Q: What does ML-r2SCAN meta-GGA give for Ca3In2Sn (Cmmm, no. 65)?
A: The reflectance at a wavelength of 650 nm is 70.1 %.

Q: What does ML-r2SCAN meta-GGA give for Li2BeBr4 (I-42m, no. 121)?
A: The r2SCAN band gap without spin-orbit coupling is 5.86 eV.